Machine-learning estimates, not calculations

{"formula": "polar orthorhombic HfO2", "case": "complex of Fe in place of one Hf atom and Te in place of one O atom", "xc": "surrogate HSE06", "remark": "shallow levels aren't counted", "transition level above valence band (-1/-2) [eV]": 3.46}